| crystal | space group | method | elastic constant (C11) [GPa] |
|---|---|---|---|
| Ti₂WAu | No. 123 | ML-r2SCAN | 253 |
| La₂TiCoRe | No. 62 | ML-r2SCAN | 107 |
| BaSc₂Bi₂O | No. 123 | ML-r2SCAN+rVV10 | 129 |
| TaTeBr3 | P2/c | ML-r2SCAN+rVV10 | 25 |
| Lu₂Hf₃Nb₆Zn₂Rh | No. 99 | ML-r2SCAN | 187 |
| MgRh₄Zn₈ | No. 139 | ML-r2SCAN | 250 |
| Ti4SnGeC2 | P-6m2 | ML-r2SCAN | 295 |
| Mg₂ReIr₄B₂As | No. 127 | ML-r2SCAN | 409 |